ML-G0W0 with spin-orbit coupling predicts that LiBeAgSnTe$_{4}$ (#82) has an estimated electronic band gap of 1.4 eV. ML-r2SCAN meta-GGA predicts that amorphous Al–Si–O–N (24.7 at.% Al, 15.1 at.% Si, 45.7 at.% O and 14.4 at.% N) (remark: a learned potential made the glass) has an estimated band gap (tail states included) of 3.5 eV. ML-HSE06 hybrid DFT gives Ba8As5H (I-4) an optical dielectric constant of 7.9. ML-r²SCAN+rVV10 predicts that the TaC (100)–single-layer MoTe$_{2}$ interface has an unrelaxed work of separation W$_{sep}$ of 0.8 J/m^2.